Estimates for ideal, clean interfaces

{"formula": "film of TiAl (001) [P4/mmm] on Mg2PN3 (100) [Cmc21]", "xc": "ML-r2SCAN+rVV10", "remark": "this method failed a lab check: work of separation", "work of separation [J/m²]": 2}
{"formula": "film of AlTi4N3 (0001) [P63/mmc] on MnPS3 (001) [C2/m]", "xc": "ML-r2SCAN+rVV10", "remark": "this method failed a lab check: work of separation", "work of separation [J/m²]": 3.3}
{"formula": "film of In (101) [I4/mmm] on YSb (100) [Fm-3m]", "xc": "ML-r2SCAN+rVV10", "work of separation [J/m²]": 0.8}
{"formula": "Rh(001) on OsB2(110) (ruthenium diboride structure)", "xc": "ML-r2SCAN+rVV10", "remark": "this method has passed no lab check, and failed one on pairs that react", "work of separation [J/m²]": 4.8}
{"formula": "Fm-3m Pd(100) on Cmcm HfGe2(021)", "xc": "ML-r2SCAN+rVV10", "work of separation [J/m²]": 3.7}
{"formula": "P6/mmm AlB2(10-11) on Fm-3m Na2Se(111)", "xc": "ML-r2SCAN+rVV10", "remark": "this method failed a lab check: work of separation", "work of separation [J/m²]": 0.7}
{"formula": "Fm-3m PtIn2(110) on P4mm BaTiO3(110)", "xc": "ML-r2SCAN+rVV10", "remark": "this method failed a lab check: work of separation", "work of separation [J/m²]": 0.8}
{"formula": "film of ZnS (110) [F-43m] on Bi2GeTe4 (0001) [R-3m]", "xc": "ML-r2SCAN+rVV10", "work of separation [J/m²]": 0.3}
{"formula": "film of MoN (10-10) [P63mc] on SrO (100) [Fm-3m]", "xc": "ML-r2SCAN+rVV10", "remark": "this method failed a lab check: work of separation", "work of separation [J/m²]": 0.8}
{"formula": "P63/mcm Hf5Ge3(0001) on P-3m1 ZrSe2(0001)", "xc": "ML-r2SCAN+rVV10", "remark": "this method failed a lab check: work of separation", "work of separation [J/m²]": 1.8}
{"formula": "film of HfH2 (101) [I4/mmm] on ZrC (100) [Fm-3m]", "xc": "ML-r2SCAN+rVV10", "work of separation [J/m²]": 2.1}
{"formula": "film of Ni3Se2 (10-11) [R32] on TiAlN2 (110) [P4/mmm] [rock salt (100)]", "xc": "ML-r2SCAN+rVV10", "work of separation [J/m²]": 1.4}
{"formula": "Pm-3m Pd3Sn(100) on P63/mmc CuScO2(11-22)", "xc": "ML-r2SCAN+rVV10", "remark": "this method failed a lab check: work of separation", "work of separation [J/m²]": 1.8}
{"formula": "film of Pt3Te4 (0001) [R-3m] on Na2O (111) [Fm-3m]", "xc": "ML-r2SCAN+rVV10", "remark": "this method failed a lab check: work of separation", "work of separation [J/m²]": 0.5}
{"formula": "P-4m2 InGaAs2(100) [zincblende (110)] on I4/mmm Th2N2Te(101)", "xc": "ML-r2SCAN+rVV10", "work of separation [J/m²]": 0.7}
{"formula": "film of Y2O3 (110) [Ia-3] on LaLuO3 (001) [Pnma]", "xc": "ML-r2SCAN+rVV10", "work of separation [J/m²]": 1.5}
{"formula": "I4/mmm Y2BiO2(001) on P63/mmc SrAgP(10-14)", "xc": "ML-r2SCAN+rVV10", "remark": "this method failed a lab check: work of separation", "work of separation [J/m²]": 1.4}
{"formula": "film of Ag (100) [Fm-3m] on IrGe (011) [Pnma]", "xc": "ML-r2SCAN+rVV10", "work of separation [J/m²]": 2}
{"formula": "Fm-3m SrF2(110) on Amm2 KNbO3(100)", "xc": "ML-r2SCAN+rVV10", "work of separation [J/m²]": 0.4}
{"formula": "film of NiSb (10-11) [P63/mmc] on TiTe2 (0001) [P-3m1]", "xc": "ML-r2SCAN+rVV10", "work of separation [J/m²]": 1}
{"formula": "film of Pt2Ge (10-10) [P-62m] on Ca3V2O8 (100) [C2/m]", "xc": "ML-r2SCAN+rVV10", "remark": "this method failed a lab check: work of separation", "work of separation [J/m²]": 1}
{"formula": "film of Co2MnGa (110) [Fm-3m] on ZnSe (110) [F-43m]", "xc": "ML-r2SCAN+rVV10", "remark": "this method failed a lab check: work of separation", "work of separation [J/m²]": 1.5}
{"formula": "film of MoP2 (010) [Cmc21] on Cu3PSe4 (110) [Pmn21]", "xc": "ML-r2SCAN+rVV10", "remark": "this method failed a lab check: work of separation", "work of separation [J/m²]": 0.6}
{"formula": "film of In (101) [I4/mmm] on As2S3 (010) [P21/c]", "xc": "ML-r2SCAN+rVV10", "remark": "this method failed a lab check: work of separation", "work of separation [J/m²]": 0.4}
{"formula": "film of La2O3 (110) [Ia-3] on BiScO3 (010) [Cc]", "xc": "ML-r2SCAN+rVV10", "work of separation [J/m²]": 1.8}
{"formula": "film of ScSi (010) [Cmcm] on TiH2 (101) [I4/mmm]", "xc": "ML-r2SCAN+rVV10", "work of separation [J/m²]": 1.7}
{"formula": "I4/mmm Pt2Si(100) on P-6m2 TaN(10-10)", "xc": "ML-r2SCAN+rVV10", "work of separation [J/m²]": 1.5}
{"formula": "film of InF3 (10-14) [R-3c] on Ta3N5 (001) [Cmcm]", "xc": "ML-r2SCAN+rVV10", "work of separation [J/m²]": 1.7}
{"formula": "film of RuB2 (100) [Pmmn] on TiSi2 (001) [Fddd]", "xc": "ML-r2SCAN+rVV10", "work of separation [J/m²]": 3.8}
{"formula": "film of Mo2B (001) [I4/mcm] on LaMg (100) [Pm-3m]", "xc": "ML-r2SCAN+rVV10", "work of separation [J/m²]": 3.3}
{"formula": "P63/mmc Ti2GaN(0001) on Cc Cu2SiSe3(010)", "xc": "ML-r2SCAN+rVV10", "remark": "this method failed a lab check: work of separation", "work of separation [J/m²]": 3.4}
{"formula": "film of TaMoN (001) [P4/nmm] on Ti2GaN (0001) [P63/mmc]", "xc": "ML-r2SCAN+rVV10", "work of separation [J/m²]": 3.4}